Formula  Method  Remark  Electron barrier [eV]
1L-MoSi2N4 on a Td-WTe2 electrode  ML-r2SCAN+rVV10 with HSE06 band edges  this method failed a lab check  0.95
1L-GaS on a ZrSiS electrode  ML-r2SCAN+rVV10 with HSE06 band edges  this method failed a lab check  1.28
1L-arsenene on a Ta (111) electrode  ML-r2SCAN+rVV10 with HSE06 band edges  this method failed a lab check  1.31
1L-GeSe on a NiSi2 (111) electrode  ML-r2SCAN+rVV10 with HSE06 band edges  this method failed a lab check  1.02
1L-phosphorene on a Cr (100) electrode  ML-r2SCAN+rVV10 with HSE06 band edges  this method failed a lab check  0.89
1L-arsenene on an Os (0001) electrode  ML-r2SCAN+rVV10 with HSE06 band edges  this method failed a lab check  0.86
1L-phosphorene on an Y (10-10) electrode  ML-r2SCAN+rVV10 with HSE06 band edges  this method failed a lab check  0.88
1L-PtSe2 on a PtTe electrode  ML-r2SCAN+rVV10 with HSE06 band edges  this method failed a lab check  0.84
1L-TiS3 on a W (111) electrode  ML-r2SCAN+rVV10 with HSE06 band edges  this method failed a lab check  0.06
1L-MoS2 on a CuZn (110) electrode  ML-r2SCAN+rVV10 with HSE06 band edges  this method failed a lab check  0.47
monolayer ZrS2 on Cu(100)  ML-r2SCAN+rVV10 with HSE06 band edges  this method failed a lab check  0.37
1L-α-In2Se3 (octahedral In down) on a TiS2 electrode  ML-r2SCAN+rVV10 with HSE06 band edges  this method failed a lab check  0.47